Estimated by a model fitted to DFT

RbTmS2(10-14) (R-3m) with a FePt(100) (P4/mmm) overlayer
functional: surrogate r2SCAN+rVV10
remark: this method failed a lab check: work of separation
ideal work of separation: 1.62 J/m^2

I4/mmm In(110) on P42/mnm SnO2(110)
functional: surrogate r2SCAN+rVV10
remark: this method failed a lab check: work of separation
ideal work of separation: 1.27 J/m^2

ZnO(10-10) (P63mc) with a Cu2CdGeS4(110) (Pmn21) overlayer
functional: surrogate r2SCAN+rVV10
ideal work of separation: 0.63 J/m^2

P-3m1 Ta2C(0001) on P-421c Pd4S(001)
functional: surrogate r2SCAN+rVV10
ideal work of separation: 5.27 J/m^2

Co2AlSi2(11-20) (P-3m1) with a CoSi2(110) (Fm-3m) overlayer
functional: surrogate r2SCAN+rVV10
ideal work of separation: 4.07 J/m^2

Pd3Sn(110) (Pm-3m) with a MoO2(100) (P42/mnm) overlayer
functional: surrogate r2SCAN+rVV10
ideal work of separation: 1.19 J/m^2

Sr2Nb2O7(010) (Cmc21) with a LaInO3(100) (Pnma) overlayer
functional: surrogate r2SCAN+rVV10
ideal work of separation: 1.05 J/m^2

Mg2Si(111) (Fm-3m) with a Ge4As2Te7(0001) (R-3m) overlayer
functional: surrogate r2SCAN+rVV10
ideal work of separation: 0.47 J/m^2

ZnPdF6(0001) (R-3) with a PtS2(0001) (P-3m1) overlayer
functional: surrogate r2SCAN+rVV10
ideal work of separation: 0.31 J/m^2

P63/mmc V2AlC(0001) on R-3m KErTe2(0001)
functional: surrogate r2SCAN+rVV10
remark: this method failed a lab check: work of separation
ideal work of separation: 0.43 J/m^2

AgAlTe2(110) (I-42d) with a TeO3(11-20) (R-3c) overlayer
functional: surrogate r2SCAN+rVV10
ideal work of separation: 2.37 J/m^2

Rb2CaH4(001) (I4/mmm) with an InGaAs2(100) (P-4m2) [zincblende (110)] overlayer
functional: surrogate r2SCAN+rVV10
ideal work of separation: 0.28 J/m^2

KMgH3(110) (Pm-3m) with a Sr3SiO(100) (Pnma) overlayer
functional: surrogate r2SCAN+rVV10
ideal work of separation: 0.58 J/m^2

SrCN2(01-12) (R-3m) with a CaTiO3(001) (Pnma) overlayer
functional: surrogate r2SCAN+rVV10
ideal work of separation: 1.21 J/m^2

TiRe(100) (Pm-3m) with a Cd(0001) (P63/mmc) overlayer
functional: surrogate r2SCAN+rVV10
ideal work of separation: 2.84 J/m^2

Ti3Al(10-10) (P63/mmc) with a TaC(100) (Fm-3m) overlayer
functional: surrogate r2SCAN+rVV10
ideal work of separation: 3.27 J/m^2